At the ML-HSE06+SOC level, the junction between CdTe and AlSb grown on InSb(001) (remark: this method failed a lab check) shows a valence band offset ΔEv (positive if lower in AlSb) of -0.51 eV.

According to ML-r²SCAN+rVV10 with HSE06 band edges, I41/amd Sn(110) on P21/m Bi2In4S9(001) (remark: this method failed a lab check) has an n-SBH of 0.65 eV.

At the ML-r²SCAN level, Ga5P3Se3 (space group Pmm2) shows a clamped-ion dielectric permittivity ε(∞) of 8.2.

According to ML-r²SCAN+rVV10 with HSE06 band edges, Pm-3m NiAl(111) on F-43m ZnS(110) (remark: this method failed a lab check) has an n-SBH of 1.40 eV.

At the ML-r²SCAN level, a Ru3Hf electrode on a-HfO2, with 4.5 O/nm² at the interface (remark: a learned potential made the glass; this method failed a lab check) shows an effective gate work function φm,eff of 4.44 eV.

At the ML-r²SCAN level, Fe0.59Ba0.36W0.05 metallic glass (remark: a learned potential made the glass; the modulus is about 15% above a fully relaxed glass's) shows a Young's modulus of 29.0 GPa.

At the ML-r²SCAN+rVV10 level, single-layer BiOBr/HfSiS shows a rigid work of separation of 0.23 J/m^2.

According to ML-r²SCAN, Th2ScP2OAs (space group R3m) has a bulk modulus B0 of 106 GPa.

At the ML-r²SCAN+rVV10 level, single-layer MoSi2N4/HfTe2 shows a rigid work of separation of 0.27 J/m^2.

At the ML-HSE06+SOC level, the junction between AlP and InGaP (In content 6.25%) grown on GaP(110) (remark: this method failed a lab check) shows a conduction band offset ΔEc (positive if lower in AlP) of 0.57 eV.

According to ML-r²SCAN, Ba2GeSnP4 (space group Cmc21) has a formation energy per atom of -0.70 eV/atom.

According to ML-r²SCAN, a neutral O vacancy in Ca2FeRhO6 (space group P-1) (O-rich) has a formation enthalpy of 2.25 eV.

At the ML-r²SCAN+rVV10 with HSE06 band edges level, the bcc Na (100)/zinc-blende BeTe (110) interface (remark: this method failed a lab check) shows an n-SBH of 0.83 eV.

According to ML-r²SCAN, a-Al0.51Si0.25Sc0.24Ox (remark: a learned potential made the glass) has a form. energy of -3.20 eV/atom.

According to ML-r²SCAN, amorphous aluminum silicon oxynitride (Al0.54Si0.46O1.436N0.196) (remark: a learned potential made the glass) has a static relative permittivity εr of 6.73.

According to ML-r²SCAN, a neutral vacancy on the C sublattice in Re2Mo5C7 (space group C2) (C-rich regime) has a formation enthalpy of 1.28 eV.

According to ML-r²SCAN+rVV10, Fm-3m NaF(100) on C2/m TaTe2(20-1) (remark: this method failed a lab check) has a work of separation (WoS) of 0.22 J/m^2.

According to ML-r²SCAN, I solute in Al at 400 K has a ΔG_seg at grain boundaries of -1.81 eV.

According to ML-r²SCAN, a (10-10)-oriented Ag2Cu3IrCa3 surface (space group P-62m) has a specific surface energy of 0.90 J/m^2.

At the ML-r²SCAN level, W4Pt9Co8Nb3 (space group Cm) shows a modulus of rigidity of 112 GPa.

At the ML-TASK level, LiB3O2N2 (space group P-4m2) shows a predicted E_gap of 6.60 eV.

At the ML-r²SCAN with HSE06 band edges level, a vacancy on the As sublattice in chalcopyrite magnesium germanium arsenide (remark: further charges may be stable) shows a (0/-) CTL above the VBM of 0.62 eV.

At the ML-r²SCAN+rVV10 level, a film of monoclinic LuNbO4 (110) on cubic Si (100), fit 3 (remark: this method failed a lab check) shows a work of separation (WoS) of 1.23 J/m^2.

According to ML-r²SCAN, Tm3Nd2AsO12 (space group P-1) has a bulk modulus B0 of 150 GPa.

At the ML-r²SCAN level, a (130)-oriented CrHB3 surface (space group Cmcm) shows a work function Φ of 4.75 eV.

At the ML-r²SCAN+rVV10 level, Sr3Ba3Sb2N2 (space group P63/mmc) shows a formation energy per atom of -1.12 eV/atom.

According to ML-r²SCAN, quasi-harmonic to first order, NiPdCa4 (space group Pmc21) has a mean linear thermal expansion coefficient at 300 K from r2SCAN of 15.9 ppm/°C.

At the ML-r²SCAN+rVV10 with HSE06 band edges level, RuAl (110) in contact with orthorhombic perovskite-structured YAlO3 (010) shows an n-SBH of 3.89 eV.

According to ML-r²SCAN, ordered In0.125Al0.875As (space group F-43m) has a predicted E_gap of 1.79 eV.

According to ML-r²SCAN+rVV10, ZnSbAs (space group Cmcm) has a Drude plasma energy ħΩ_p of 4.27 eV.

According to ML-HSE06, the (101) surface of CuCa4O5 (space group C2/m) (from the bulk band edges) has a valence band maximum below the vacuum level of 4.72 eV.

At the ML-r²SCAN+rVV10 level, GaGd3O6 (space group Fddd) (remark: without LO-TO splitting) shows a highest phonon wavenumber at q = 0 (without LO–TO splitting) of 674 cm⁻¹.